Estimates for ideal, clean interfaces

According to surrogate r2SCAN+rVV10, Xe(110) [Fm-3m] on CuGaTe2(110) [I-42d] has a work of separation of 0.21 J/m².
According to surrogate r2SCAN+rVV10, ScSi(010) [Cmcm] on Ni(100) [Fm-3m] has a work of separation of 3.47 J/m².
At the surrogate r2SCAN+rVV10 level, ScSb(100) [Fm-3m] on NdCd(100) [Pm-3m] shows a work of separation of 1.59 J/m².
At the surrogate r2SCAN+rVV10 level, the interface between Ir(001) and B-terminated CuAl2-structured Mo2B(001) (remark: this method has passed no lab check, and failed one on pairs that react) shows a work of separation of 5.52 J/m².
At the surrogate r2SCAN+rVV10 level, Mo(110) [Im-3m] on ZrSi2(021) [Cmcm] shows a work of separation of 3.84 J/m².
At the surrogate r2SCAN+rVV10 level, GaAs(111)B [F-43m] on KTbS2(0001) [R-3m] shows a work of separation of 0.74 J/m².
According to surrogate r2SCAN+rVV10, the interface between Ga(010) and rutile-structured ZnF2(110) (remark: this method failed a lab check: a work of adhesion's change between two substrates) has a work of separation of 0.64 J/m².
According to surrogate r2SCAN+rVV10, P63/mmc VP(10-10) on Pm-3m AuZn(100) has a work of separation of 2.08 J/m².